Calculated results with some random noise added

F on O's site next to Zr on Si's site in alpha-quartz SiO2 (space group P3221) was studied in approximate HSE, where its binding energy of the complex (F$_{O}^{1-}$ + Zr$_{Si}^{0}$ → (F$_{O}$-Zr$_{Si}$)$^{1-}$, energy cost of separating the pair) equals 1.05 eV. C on O's site next to N on O's site in monoclinic HfO2 (space group P21/c) was studied in approximate HSE (remark: a level of C_O–N_O may be missing), where its binding energy of the complex (Fermi energy at the conduction band edge, energy cost of separating the pair) equals -0.93 eV.